Learned estimates of DFT results for known or invented materials (not first-principles results)

1. orthorhombic Hf2In3Te22Rh3W8 (space group Pbam, no. 55): ML-r2SCAN+rVV10 hole mass 1.21 m0
2. monoclinic Sr2TeSe3 (space group C2/c, no. 15): ML-r2SCAN+rVV10 hole mass 0.89 m0
3. MgCaPu2O8 (space group Cmmm): ML-r2SCAN hole mass 3.7 m0
4. trigonal K2LuBiMo4O16 (space group P3m1, no. 156): ML-r2SCAN hole mass 6.4 m0
5. tetragonal Ca3O4I2 (space group P-4, no. 81): ML-r2SCAN+rVV10 hole mass 1.72 m0
6. monoclinic KLiMn3TlI9 (space group C2/c, no. 15): ML-r2SCAN+U+rVV10 hole mass 2.83 m0
7. Y3O3Te (space group R-3): ML-r2SCAN hole mass 2.64 m0
8. triclinic C11H10ClNO2S (space group P-1, no. 2): ML-r2SCAN+rVV10 hole mass 9.3 m0
9. monoclinic C10Li12Se2O4Zn (space group P2/c, no. 13): ML-r2SCAN+rVV10 hole mass 1.00 m0
10. tetragonal Ag3VTe4 (space group I-4m2, no. 119), carriers: holes: ML-HSE06 with spin-orbit coupling where it matters, averaged at 300 K, over all directions average effective mass of holes with the HSE06 hybrid functional 0.46 m0
11. Tl2WF8 (space group C2/c): ML-r2SCAN hole mass 2.83 m0
12. monoclinic C5H5NaClN3O3 (space group C2, no. 5): ML-r2SCAN+rVV10 hole mass 8.1 m0